Estimates for ideal, clean interfaces

crystal; functional; remark; W_sep [J/m2]
cubic YB12(100)/cubic NaCl(100); ML-predicted r2SCAN+rVV10; this method failed a lab check: work of separation; 0.44
P63/mmc Pm(0001) on Fm-3m LaP(100); ML-predicted r2SCAN+rVV10; this method failed a lab check: work of separation; 1.81